Predictions of a model fitted to DFT for possibly hypothetical materials (not simulated directly):

With ML-HSE06, we obtain for amorphous Si73Al27 oxynitride with 32% N (remark: a learned potential made the glass) an estimated bandgap with tail states of 4.7 eV.
With ML-r2SCAN+D3, we obtain for Te₀.₇₄As₀.₁₅Se₀.₀₆Ge₀.₀₅ glass (remark: a learned potential made the glass) an estimated energy gap excluding band tails of 0.9 eV.
With ML-r2SCAN, we obtain for tellurium oxynitride glass (TeO₁.₅₃N₀.₃₁₃) (remark: a learned potential made the glass) an estimated bandgap with tail states of 2.0 eV.
Calculations on La₀.₅₃Al₀.₄₂Mg₀.₀₅O₁.₄₈ glass with ML-HSE06 (remark: a learned potential made the glass) yield an estimated bandgap with tail states of 5.1 eV.
With ML-r2SCAN, we obtain for silicon scandium lanthanum oxynitride glass (Si₀.₄₆Sc₀.₃₁La₀.₂₃O₁.₁₁₃N₀.₄₁₂) (remark: a learned potential made the glass) an estimated bandgap with tail states of 3.2 eV.
Calculations on melt-quenched amorphous Si23.1Al16.7O37.9N22.3 with ML-r2SCAN (remark: a learned potential made the glass) yield an estimated bandgap with tail states of 3.5 eV.
With ML-HSE06, we obtain for silicon tantalum scandium oxynitride glass (Si₀.₇₉Ta₀.₁₂Sc₀.₀₉O₁.₃₄₃N₀.₄₄₈) (remark: a learned potential made the glass) an estimated bandgap with tail states of 3.9 eV.
With ML-r2SCAN, we obtain for amorphous Al48Si38Sc14 oxide (remark: a learned potential made the glass) an estimated bandgap with tail states of 4.3 eV.
With ML-HSE06, we obtain for amorphous Mg54Si35Sc11 oxide (remark: a learned potential made the glass) an estimated bandgap with tail states of 5.4 eV.
With ML-r2SCAN, we obtain for amorphous Si58Sr42 oxynitride with 32% N (remark: a learned potential made the glass) an estimated bandgap with tail states of 3.1 eV.
With ML-HSE06, we obtain for Mg₀.₆₁Al₀.₂₆Ti₀.₁₃O₁.₂₆ glass (remark: a learned potential made the glass) an estimated bandgap with tail states of 4.6 eV.
Calculations on amorphous Ge10S80Te10 with ML-HSE06 (remark: a learned potential made the glass) yield an estimated energy gap excluding band tails of 2.6 eV.